Machine-learning estimates, not calculations

the HfIr3(110) (Pm-3m)/CsCl(110) (Pm-3m) interface was studied in ML-r2SCAN+rVV10 (remark: this method failed a lab check: work of separation), where its interfacial work of separation equals 1.22 J/m².
the TiSi2(001) (Fddd)/Ni2In3(01-11) (P-3m1) interface was studied in ML-r2SCAN+rVV10, where its interfacial work of separation equals 2.26 J/m².
Within ML-r2SCAN+rVV10, C2/m Sb2AsS2(20-1) on F-43m SiGe(110) is found to have an interfacial work of separation of 0.87 J/m².
Within ML-r2SCAN+rVV10, Fm-3m LaSb(100) on F-43m YNiSb(110) (remark: this method failed a lab check: work of separation) is found to have an interfacial work of separation of 1.32 J/m².
the TiIr3(110) (Pm-3m)/K2S(110) (Fm-3m) interface was studied in ML-r2SCAN+rVV10 (remark: this method failed a lab check: work of separation), where its interfacial work of separation equals 1.48 J/m².
the B6P(10-11) (R-3m)/GaSb(110) (F-43m) interface was studied in ML-r2SCAN+rVV10, where its interfacial work of separation equals 2.12 J/m².
Within ML-r2SCAN+rVV10, the VIr3(110) (Pm-3m)/GaN(110) (F-43m) interface (remark: this method failed a lab check: work of separation) is found to have an interfacial work of separation of 2.86 J/m².
Within ML-r2SCAN+rVV10, Ir(001) in contact with rutile-type ZnF2(110) (remark: this method failed a lab check: a work of adhesion's change between two substrates) is found to have an interfacial work of separation of 0.8 J/m².
Pm-3m YZn(100) on Pm-3m PdCu3(110) was studied in ML-r2SCAN+rVV10, where its interfacial work of separation equals 4.05 J/m².
the Sn(100) (I41/amd)/Ba2ZnBi2(110) (Ibam) interface was studied in ML-r2SCAN+rVV10 (remark: this method failed a lab check: work of separation), where its interfacial work of separation equals 0.81 J/m².
the BaBr2(001) (Pnma)/Tm2O2S(0001) (P-3m1) interface was studied in ML-r2SCAN+rVV10, where its interfacial work of separation equals 0.43 J/m².
the Ni(100) (Fm-3m)/NbRh3(110) (Pm-3m) interface was studied in ML-r2SCAN+rVV10, where its interfacial work of separation equals 4.23 J/m².
the Ti3Al(10-10) (P63/mmc)/Li2PdO2(001) (Immm) interface was studied in ML-r2SCAN+rVV10 (remark: this method failed a lab check: work of separation), where its interfacial work of separation equals 3.6 J/m².
the ZnGeP2(110) (I-42d)/GdScO3(100) (Pnma) interface was studied in ML-r2SCAN+rVV10, where its interfacial work of separation equals 1.36 J/m².
Within ML-r2SCAN+rVV10, the Y3GaO6(110) (Cmc21)/Au2O3(010) (Fdd2) interface is found to have an interfacial work of separation of 1.96 J/m².
Within ML-r2SCAN+rVV10, the HfB2(0001) (P6/mmm)/CaTi2O4(001) (Cmcm) interface is found to have an interfacial work of separation of 2.66 J/m².